Surrogate-model predictions

Q: What does ML-predicted HSE06 give for interstitial Cr next to interstitial Li in monoclinic HfO2 (remark: shallow levels aren't counted)?
A: The energy of the +3/+2 transition above the valence band top is 2.65 eV.

Task: estimate the ML-predicted HSE06 result for a complex of Au substituting for C and Ge substituting for Si at nearest-neighbour separation in 4H-SiC (remark: shallow levels aren't counted).
Answer: E(-1/-2) − E_VBM 2.52 eV

Q: What does ML-estimated HSE06 give for Sr on the Al sublattice as a nearest neighbour of the Cu interstitial in α-Al2O3 (remark: shallow levels aren't counted)?
A: The location of ε(+3/+2) above the valence band edge is 0.39 eV.

Task: estimate the surrogate HSE06 result for a complex of a missing Si atom and an extra, interstitial Cu atom in silicon (remark: shallow levels aren't counted).
Answer: energy of the +1/0 transition above the valence band top 0.23 eV

Task: estimate the ML-predicted HSE06 result for a complex of Ga on the C site and S in place of one C atom in cubic diamond (C) (remark: shallow levels aren't counted).
Answer: 0/-1 thermodynamic level (from VBM) 4.48 eV

Q: What does ML-HSE06 give for a N_i interstitial beside substitutional P on the Hf sublattice in Hf0.5Zr0.5O2 in hafnia's polar orthorhombic form, with Hf and Zr in alternate (001) planes (remark: shallow levels aren't counted)?
A: The transition level above valence band (+2/0) is 2.43 eV.